Machine-learning estimates, not calculations

Within estimated r2SCAN+rVV10, Pt (100) [Fm3̄m] covered by TaN (101̄1) [P6̄m2] is found to have a work per unit area to separate the interface into two free surfaces of 5.7 J/m^2.

Within estimated r2SCAN+rVV10, Pnma Pt3Ge2(100) on P-3m1 MgBr2(0001) (remark: this method failed a lab check: work of separation) is found to have a work per unit area to separate the interface into two free surfaces of 0.4 J/m^2.

Within estimated r2SCAN+rVV10, SrF₂ (111) [Fm3̄m] covered by WTe₂ (001) [Pmn2₁] (remark: this method failed a lab check: work of separation) is found to have a work per unit area to separate the interface into two free surfaces of 0.2 J/m^2.

Within estimated r2SCAN+rVV10, Sr₃BiN (100) [Pm3̄m] covered by Sr₃SnO (100) [Pm3̄m] (remark: this method failed a lab check: work of separation) is found to have a work per unit area to separate the interface into two free surfaces of 1.1 J/m^2.

the wurtzite-structured GaN (112̄0)–Au (111) interface was studied in estimated r2SCAN+rVV10 (remark: this method failed its lab check), where its reversible work per unit area to separate the interface into two free surfaces equals 1.3 J/m^2.

Within estimated r2SCAN+rVV10, P-3m1 PtS2(0001) on Pnma GdGaO3(110) is found to have a work per unit area to separate the interface into two free surfaces of 0.6 J/m^2.

YSF (0001) [P6₃/mmc] covered by YSi₂ (112̄0) [P6/mmm] was studied in estimated r2SCAN+rVV10 (remark: this method failed a lab check: work of separation), where its work per unit area to separate the interface into two free surfaces equals 0.9 J/m^2.

Within estimated r2SCAN+rVV10, Ti₃O (0001) [P3̄1c] covered by WSi₂ (110) [I4/mmm] is found to have a work per unit area to separate the interface into two free surfaces of 4.9 J/m^2.

La₂O₂Te (103) [I4/mmm] covered by AgBr (100) [Fm3̄m] was studied in estimated r2SCAN+rVV10, where its work per unit area to separate the interface into two free surfaces equals 0.8 J/m^2.

Within estimated r2SCAN+rVV10, Ti₅Te₄ (110) [I4/m] covered by Hf (101̄1) [P6₃/mmc] is found to have a work per unit area to separate the interface into two free surfaces of 2.3 J/m^2.

Within estimated r2SCAN+rVV10, AgGaSe₂ (110) [I4̄2d] covered by Os (0001) [P6₃/mmc] (remark: this method failed a lab check: work of separation) is found to have a work per unit area to separate the interface into two free surfaces of 2.2 J/m^2.

Within estimated r2SCAN+rVV10, Fm-3m Co2MnSi(110) on Im-3m Mo(110) is found to have a work per unit area to separate the interface into two free surfaces of 4.9 J/m^2.

Within estimated r2SCAN+rVV10, Rh(111) on TiAl-ended Ti3AlN(111) (antiperovskite structure) (remark: this method has passed no lab check, and failed one on pairs that react) is found to have a reversible work per unit area to separate the interface into two free surfaces of 6 J/m^2.

Within estimated r2SCAN+rVV10, MgBr₂ (0001) [P3̄m1] covered by Ti₅Si₃ (0001) [P6₃/mcm] (remark: this method failed a lab check: work of separation) is found to have a work per unit area to separate the interface into two free surfaces of 0.5 J/m^2.

Sc₅Si₃ (0001) [P6₃/mcm] covered by HfTe₂ (0001) [P3̄m1] was studied in estimated r2SCAN+rVV10, where its work per unit area to separate the interface into two free surfaces equals 1.5 J/m^2.

I-42d AgAlTe2(101) on Fm-3m GeTe(111) was studied in estimated r2SCAN+rVV10, where its work per unit area to separate the interface into two free surfaces equals 0.5 J/m^2.

Ba₃SiO₅ (001) [I4/mcm] covered by Er (0001) [P6₃/mmc] was studied in estimated r2SCAN+rVV10 (remark: this method failed a lab check: work of separation), where its work per unit area to separate the interface into two free surfaces equals 1.3 J/m^2.

Within estimated r2SCAN+rVV10, Mo₃Al₂C (100) [P4₁32] covered by MgCu₂ (100) [Fd3̄m] is found to have a work per unit area to separate the interface into two free surfaces of 3.6 J/m^2.

Ag (110) [Fm3̄m] covered by CrSb (0001) [P6₃/mmc] was studied in estimated r2SCAN+rVV10, where its work per unit area to separate the interface into two free surfaces equals 2 J/m^2.

Within estimated r2SCAN+rVV10, I4/mmm Pa(110) on Pnma SrHfO3(001) (remark: this method failed a lab check: work of separation) is found to have a work per unit area to separate the interface into two free surfaces of 2.2 J/m^2.

BeS (110) [F4̄3m] covered by Al₂TiO₅ (010) [Cmcm] was studied in estimated r2SCAN+rVV10, where its work per unit area to separate the interface into two free surfaces equals 0.7 J/m^2.

Fm-3m NdSb(100) on I4/m Ti4O5(001) was studied in estimated r2SCAN+rVV10, where its work per unit area to separate the interface into two free surfaces equals 1.5 J/m^2.

Within estimated r2SCAN+rVV10, P-6m2 NbN(10-12) on P-3m1 MgI2(0001) (remark: this method failed a lab check: work of separation) is found to have a work per unit area to separate the interface into two free surfaces of 0.5 J/m^2.

Within estimated r2SCAN+rVV10, PmPo (100) [Fm3̄m] covered by TiN (100) [Fm3̄m] is found to have a work per unit area to separate the interface into two free surfaces of 1.1 J/m^2.